Estimates, from a fitted model

Columns: ML-estimated C12 [GPa]; ML-estimated enthalpy of formation [eV/at.]
Zn₀.₇₆Sr₀.₂₄O (P6₃mc) = 87 -2.09
Fe2.925Ca0.081Mg0.069Al1.9Si0.6Ti2.4O12 = 133 -2.79
ScZr = 53 -0.12
Pt₂TmCO₂ = 115 -1.55
Lu₂B₅Rh₄C₂ = 182 -0.57
Zr₂Lu₂O₅Se₂ = 95 -3.30
CoBrF = 36.7 -1.48
rock-salt ScO = 76 -3.18
Al₀.₁₄₇Mn₀.₈₃₃Mg₀.₀₁Ca₀.₀₁CO₃ = 96 -1.95
Nb₈.₃Fe₄.₇ = 128 -0.06
Ga₃Nd = 43.7 -0.60
Ge2Pd (P6222) = 90 -0.34
Mn₂₃B₆ = 98 -0.21
Fe₂Cu₃O₆ = 120 -1.21
Zr₀.₃₁Te₀.₆₉ = 16.2 -1.00
GeCl₂ = 11.9 -0.91
Ce₀.₂Dy₀.₈Ru₂Si₂ = 95 -0.87
ErLi2 = 17.1 0.02
Fe₀.₅₆₅₈Cr₀.₃₇₇₂O = 133 -1.82
Ge₀.₉₅Si₀.₀₅ = 46.6 -0.03
Sn₅HoLi₂ = 37.0 -0.46
Mn₂SbP₂ = 55 -0.35
ZrGe = 90 -0.92
Zn₀.₀₅Mg₀.₉₅CO₃ = 85 -2.29
Mo₃Sb₁.₄₄Te₅.₅₆ (Im3̄m) = 37.8 -0.28
MgAs = 37.0 -0.59
FeCCo = 154 0.06
Pb₅FeIn₃V₆O₂₆ = 49.8 -2.00
Ni₀.₆₈Zn₀.₃₂ = 138 -0.18
Zn₃Si = 55 0.01
Fe0.64Pd0.36 (Fm-3m) = 124 -0.07
AlTi₄Er₄PO₁₈ = 117 -3.50